Machine-learning estimates for materials that may not exist (not simulated directly).

When a crystalline Mo₃AlC₄/alumina gate stack is calculated with ML-r²SCAN (remark: a learned potential made the glass), the W_sep (unrelaxed) is 1.52 J/m².